Estimated by a model fitted to DFT

With ML-predicted r2SCAN+rVV10, we obtain for Fddd TiGe2(111) deposited on C2/m Ga2O3(100) (remark: this method failed a lab check: work of separation) an interfacial work of separation of 0.4 J m-2. Calculations on P4/mmm CoPt(101) deposited on R-3c LaCuO3(11-20) with ML-predicted r2SCAN+rVV10 yield an interfacial work of separation of 2.3 J m-2. Calculations on Cmc2_1 Ag2GeS3(100) deposited on C2/c Y2GeO5(10-1) with ML-predicted r2SCAN+rVV10 yield an interfacial work of separation of 0.7 J m-2. Calculations on I4/mcm CuAl2(110) deposited on P-3m1 CaMg2Bi2(10-11) with ML-predicted r2SCAN+rVV10 (remark: this method failed a lab check: work of separation) yield an interfacial work of separation of 1.1 J m-2. Calculations on Pbam Ti9Se2(100) deposited on Fm-3m Ir(111) with ML-predicted r2SCAN+rVV10 yield an interfacial work of separation of 5.6 J m-2. With ML-predicted r2SCAN+rVV10, we obtain for I4_1/amd HfSiO4(100) deposited on P6_3/mmc ScAl3C3(0001) an interfacial work of separation of 1.8 J m-2. Calculations on Fd-3m Bi2Ru2O7(100) deposited on Fm-3m ScS(100) with ML-predicted r2SCAN+rVV10 yield an interfacial work of separation of 2 J m-2. Calculations on Im-3m V(100) on I-42d CdSnAs2(110) with ML-predicted r2SCAN+rVV10 (remark: this method failed a lab check: work of separation) yield an interfacial work of separation of 2.9 J m-2. Calculations on Fm-3m HgPo(100) deposited on P-62m Pt2Ge(10-10) with ML-predicted r2SCAN+rVV10 yield an interfacial work of separation of 1.7 J m-2. Calculations on Pm-3m SmRh(110) deposited on Fd-3m ZrW2(110) with ML-predicted r2SCAN+rVV10 yield an interfacial work of separation of 3.9 J m-2. With ML-predicted r2SCAN+rVV10, we obtain for P4_2/mnm MoO2(101) deposited on Pnma SrCO3(100) (remark: this method failed a lab check: work of separation) an interfacial work of separation of 1.3 J m-2. Calculations on C2/c Cu6Sn5(001) on Pm-3m YbHg(100) with ML-predicted r2SCAN+rVV10 yield an interfacial work of separation of 2.3 J m-2. Calculations on P42/mnm TaO2(110) on R-3m RbErS2(0001) with ML-predicted r2SCAN+rVV10 (remark: this method failed a lab check: work of separation) yield an interfacial work of separation of 0.3 J m-2. Calculations on P-6m2 MoP(10-11) deposited on Fm-3m La(111) with ML-predicted r2SCAN+rVV10 yield an interfacial work of separation of 3.2 J m-2. Calculations on Pnma NiSi(001) on R-3m RbLuO2(10-14) with ML-predicted r2SCAN+rVV10 (remark: this method failed a lab check: work of separation) yield an interfacial work of separation of 1.2 J m-2. Calculations on I4_1/amd Sn(100) deposited on Pbam Ca2SnO4(010) with ML-predicted r2SCAN+rVV10 (remark: this method failed a lab check: work of separation) yield an interfacial work of separation of 1.3 J m-2. Calculations on a film of Fe(110) on IrO2(101) with ML-predicted r2SCAN+rVV10 (remark: this method has passed no lab check, and failed one on pairs that react) yield an interfacial work of separation of 4.1 J m-2. Calculations on Pnma TlAgTe(001) deposited on Fd-3m C(111) with ML-predicted r2SCAN+rVV10 yield an interfacial work of separation of 1.5 J m-2. Calculations on P6_3/mmc Nb2GaC(10-10) deposited on P4_2/mnm GeO2(100) with ML-predicted r2SCAN+rVV10 (remark: this method failed a lab check: work of separation) yield an interfacial work of separation of 1.6 J m-2. With ML-predicted r2SCAN+rVV10, we obtain for P6_3/m Ti3Se4(10-10) deposited on F-43m AlSb(110) (remark: this method failed a lab check: work of separation) an interfacial work of separation of 0.8 J m-2. With ML-predicted r2SCAN+rVV10, we obtain for P6_3/mmc Lu(10-11) deposited on Fm-3m Rb2PtCl6(111) (remark: this method failed a lab check: work of separation) an interfacial work of separation of 2.6 J m-2. Calculations on P2_13 RhSi(100) deposited on P6/mmm NbAu2(10-10) with ML-predicted r2SCAN+rVV10 yield an interfacial work of separation of 4 J m-2. Calculations on Pm-3n V3Ge(100) on P42/mnm MoO2(001) with ML-predicted r2SCAN+rVV10 yield an interfacial work of separation of 3.7 J m-2. Calculations on Pm-3m LaSn3(100) deposited on I4/mmm Ba4As2O(101) with ML-predicted r2SCAN+rVV10 (remark: this method failed a lab check: work of separation) yield an interfacial work of separation of 1 J m-2. With ML-predicted r2SCAN+rVV10, we obtain for Pbam Y4C5(110) deposited on R-3m As(0001) an interfacial work of separation of 1.2 J m-2. Calculations on I4/mmm Sr3Ti2O7(001) on I-4 Cu2ZnSnS4(100) with ML-predicted r2SCAN+rVV10 yield an interfacial work of separation of 0.3 J m-2. Calculations on Fm-3m Ag(111) deposited on Pm-3m CoGa(110) with ML-predicted r2SCAN+rVV10 yield an interfacial work of separation of 2.3 J m-2. Calculations on R-3m Bi2Te2S(0001) deposited on Cmcm NaAlF4(010) with ML-predicted r2SCAN+rVV10 yield an interfacial work of separation of 0.2 J m-2. Calculations on Pm-3m PrMg(100) on P63/mmc MnSb(10-10) with ML-predicted r2SCAN+rVV10 yield an interfacial work of separation of 2.1 J m-2. With ML-predicted r2SCAN+rVV10, we obtain for F-43m AlP(110) deposited on R-3m NaYS2(10-11) an interfacial work of separation of 0.8 J m-2. Calculations on Fm-3m ThN(100) deposited on Fm-3m HgPo(110) with ML-predicted r2SCAN+rVV10 yield an interfacial work of separation of 1.8 J m-2. Calculations on Cmcm Fe3Al2Si4(021) deposited on Cmcm YGe3(001) with ML-predicted r2SCAN+rVV10 yield an interfacial work of separation of 2.3 J m-2.